Estimated by a model fitted to DFT

NbSb$_{2}$(20-1)/trigonal SiO$_{2}$(10-10) interface by ML-r²SCAN+rVV10 (remark: this method failed a lab check: work of separation) -> interfacial work of separation 1.47 J/m^2
P63mc CdS(10-10) on Pnma BaCu2S2(101) by ML-r²SCAN+rVV10 -> interfacial work of separation 1.07 J/m^2
Ti$_{5}$Si$_{3}$(10-10)/fcc Co(110) interface by ML-r²SCAN+rVV10 -> interfacial work of separation 4.74 J/m^2
RuAl(110)/Ti$_{3}$SiC$_{2}$(0001) interface by ML-r²SCAN+rVV10 -> interfacial work of separation 5.03 J/m^2
Ia-3 Dy2O3(110) on Fm-3m LiCl(100) by ML-r²SCAN+rVV10 -> interfacial work of separation 0.69 J/m^2
Nb$_{3}$Te(110)/cubic ZrO$_{2}$(110) interface by ML-r²SCAN+rVV10 (remark: this method failed a lab check: work of separation) -> interfacial work of separation 2.39 J/m^2
SrIn$_{2}$P$_{2}$(0001)/SrBiO$_{3}$(011) interface by ML-r²SCAN+rVV10 -> interfacial work of separation 1.3 J/m^2
LaBO$_{3}$(101)/SiO$_{2}$(001) [I-42d] interface by ML-r²SCAN+rVV10 -> interfacial work of separation 2.35 J/m^2
Im-3m Cs(100) on Fm-3m TbTe(100) by ML-r²SCAN+rVV10 -> interfacial work of separation 0.49 J/m^2
CaAg(010)/Ge(111) interface by ML-r²SCAN+rVV10 (remark: this method failed a lab check: work of separation) -> interfacial work of separation 1.86 J/m^2
V(100)/Co$_{2}$AlSi$_{2}$(01-11) interface by ML-r²SCAN+rVV10 -> interfacial work of separation 3.79 J/m^2